Machine-learning estimates, not calculations

At the ML-predicted hybrid DFT (HSE06) level, Hf incorporated on the Ga sublattice neighboring interstitial Ga in hexagonal GaN (remark: shallow levels aren't counted) shows a (+2/0) thermodynamic transition level below the conduction band edge of 0.37 eV.